# ML estimates for possibly hypothetical materials (not simulated directly)

Sc(0001) on a W2C(101) (ζ-Fe2N type) substrate by ML-r2SCAN+rVV10 (remark: this method failed a lab check) → ideal work of separation 4.48 J/m²
Ga(010) on a MgF2(101) (rutile type) substrate by ML-r2SCAN+rVV10 (remark: this method failed a lab check) → ideal work of separation 0.37 J/m²
Au(001) on a ScN(001) (rock salt type) substrate by ML-r2SCAN+rVV10 (remark: this method failed a lab check) → ideal work of separation 1.43 J/m²
NiAl(110) on a Ga2O3(100) (β-gallia structure) substrate by ML-r2SCAN+rVV10 (remark: this method failed a lab check) → ideal work of separation 0.86 J/m²
Ta(110) on a NbO(110) (niobium monoxide type) substrate by ML-r2SCAN+rVV10 (remark: this method failed a lab check) → ideal work of separation 3.87 J/m²
Bi(0001) on a BP(110) (zinc blende type) substrate by ML-r2SCAN+rVV10 (remark: this method failed a lab check) → ideal work of separation 0.57 J/m²
Os(0001) on a Ti-terminated Ti2AlN(0001) (211 MAX type) substrate by ML-r2SCAN+rVV10 (remark: this method failed a lab check) → ideal work of separation 6.34 J/m²
K(110) on Al2O3(01−12) (corundum structure) by ML-r2SCAN+rVV10 (remark: this method failed a lab check) → ideal work of separation 0.57 J/m²
CuZn(110) on HfSiO4(100) (zircon structure) by ML-r2SCAN+rVV10 (remark: this method failed a lab check) → ideal work of separation 0.75 J/m²
Ag(111) on a MoC(10−10) (tungsten carbide type) substrate by ML-r2SCAN+rVV10 (remark: this method failed a lab check) → ideal work of separation 2.39 J/m²
Re(0001) on a MoO2(−101) (tugarinovite type) substrate by ML-r2SCAN+rVV10 (remark: this method failed a lab check) → ideal work of separation 2.33 J/m²
Pb(001) on SrO-ended SrTiO3(001) (cubic perovskite structure) by ML-r2SCAN+rVV10 (remark: this method failed a lab check) → ideal work of separation 0.43 J/m²
Cr(110) on an Al2SiO5(001) (andalusite type) substrate by ML-r2SCAN+rVV10 (remark: this method failed a lab check) → ideal work of separation 1.46 J/m²
NiAl(110) on a TiSi2(001) (C49 structure) substrate by ML-r2SCAN+rVV10 (remark: this method failed a lab check) → ideal work of separation 2.94 J/m²
Cu3Au(111) on a BeO(11−20) (wurtzite type) substrate by ML-r2SCAN+rVV10 (remark: this method failed a lab check) → ideal work of separation 0.61 J/m²
Be(0001) on a ZrO2(111) (baddeleyite structure) substrate by ML-r2SCAN+rVV10 (remark: this method failed a lab check) → ideal work of separation 1.08 J/m²
In(101) on TiSi(110) (FeB structure) by ML-r2SCAN+rVV10 (remark: this method failed a lab check) → ideal work of separation 1.53 J/m²
Ta(110) on a TiC(001) (rock salt type) substrate by ML-r2SCAN+rVV10 (remark: this method failed a lab check) → ideal work of separation 3.99 J/m²
Ni(001) on a Na2O(110) (antifluorite type) substrate by ML-r2SCAN+rVV10 (remark: this method failed a lab check) → ideal work of separation 1.49 J/m²
NiAl(110) on OsO2(110) (rutile structure) by ML-r2SCAN+rVV10 (remark: this method failed a lab check) → ideal work of separation 2.54 J/m²
Pd(111) on a NaTaO3(010) (orthorhombic perovskite type) substrate by ML-r2SCAN+rVV10 (remark: this method failed a lab check) → ideal work of separation 0.74 J/m²
Nb(110) on a Mo-terminated Mo3Si(110) (A15 type) substrate by ML-r2SCAN+rVV10 (remark: this method failed a lab check) → ideal work of separation 4.64 J/m²
Cu(001) on a MgSiN2(100) (β-NaFeO2 type) substrate by ML-r2SCAN+rVV10 (remark: this method failed a lab check) → ideal work of separation 1.93 J/m²
Re(0001) on a B-terminated ScB2(11−21) (aluminium diboride type) substrate by ML-r2SCAN+rVV10 (remark: this method failed a lab check) → ideal work of separation 5.08 J/m²